Estimates, from a fitted model

# ML-estimated band-gap energy [electronvolts]; ML-estimated Debye temperature θ_D [kelvin]; ML-estimated melting point [K]
GaAs0.99Bi0.01: 1.29 338 1427
Sr2.7Ca0.3TiSn2O9: 3.76 520 2062
BeCr3Cs3Se7: 1.27 177 1290
Br2Dy4O10STl4: 3.38 207 1403
Eu3HfS2Sb4Se9: 0.90 187 1158
AgLiO: 2.23 273 1053
Cu2NiO4: 0.75 413 1194
MgS0.2Se0.8: 4.43 385 1773
Ce0.8Sm0.2In3S6: 1.11 268 1382
P4_2/mmc GeO: 1.90 376 1029
Li0.9Zn0.1Ge1.95Ga0.05N3: 3.73 627 1597
Pb0.8Pd0.2In6Te10: 0.82 155 917
Cu2GeS1.1Se1.9: 1.18 268 979
Al2Be3Ge6O18: 6.54 602 1805
Br6Pb4Se0.75S0.25: 2.60 123 741
AlCe3NiS7: 1.67 287 1786